| Formula | Method | Remark | Electron barrier [eV] |
|---|---|---|---|
| TiSi$_{2}$(010) (Cmcm) on top of GaGeTe(0001) | ML-r²SCAN+rVV10 with HSE06 band edges | this method failed a lab check | 0.19 |
| YNi$_{2}$(111) on top of cubic CdSe(110) | ML-r²SCAN+rVV10 with HSE06 band edges | this method failed a lab check | -0.26 |
| Fm-3m TbTe(100) on P21/m PbTi3O7(001) | ML-r²SCAN+rVV10 with HSE06 band edges | this method failed a lab check; 4f levels left out | 0.40 |
| hexagonal Co(0001) on top of TlInS$_{2}$(0001) | ML-r²SCAN+rVV10 with HSE06 band edges | this method failed a lab check | -0.04 |
| Cmcm CaAg(010) on F-43m GaP(110) | ML-r²SCAN+rVV10 with HSE06 band edges | this method failed a lab check | 1.23 |
| LuS(100) on top of YScN$_{2}$(100) (Pmc2$_{1}$) [wurtzite (11-20)] | ML-r²SCAN+rVV10 with HSE06 band edges | this method failed a lab check | 0.14 |
| PtSe$_{2}$(0001) on top of InSiTe$_{3}$(0001) | ML-r²SCAN+rVV10 with HSE06 band edges | this method failed a lab check | 0.27 |
| Ta(110) on top of Cu$_{2}$HgSiS$_{4}$(010) | ML-r²SCAN+rVV10 with HSE06 band edges | this method failed a lab check | 0.70 |
| Sc$_{3}$InN(110) on top of AgInS$_{2}$(101) | ML-r²SCAN+rVV10 with HSE06 band edges | this method failed a lab check | 0.06 |
| Pm-3m TbHg(100) on F-43m GaSb(111)B, fit 2 | ML-r²SCAN+rVV10 with HSE06 band edges | this method failed a lab check; 4f levels left out | 0.50 |
| Fm-3m Pt(100) on R-3m RbLaS2(10-14), fit 2 | ML-r²SCAN+rVV10 with HSE06 band edges | this method failed a lab check | 1.18 |
| B$_{13}$C$_{2}$(0001) on top of In$_{2}$O$_{3}$(110) | ML-r²SCAN+rVV10 with HSE06 band edges | this method failed a lab check | -0.46 |
| Fm-3m Ag(110) on F-43m BeSe(110) | ML-r²SCAN+rVV10 with HSE06 band edges | this method failed a lab check | 1.46 |
| YP(100) on top of ferroelectric orthorhombic HfO$_{2}$(100) | ML-r²SCAN+rVV10 with HSE06 band edges | this method failed a lab check | 2.00 |
| P-3m1 Zr5Te6(10-11) on P4/mbm RbAlF4(001) | ML-r²SCAN+rVV10 with HSE06 band edges | this method failed a lab check | 5.20 |
| TiSe$_{2}$(0001) on top of Ba$_{2}$SnO$_{4}$(001) | ML-r²SCAN+rVV10 with HSE06 band edges | this method failed a lab check | 3.58 |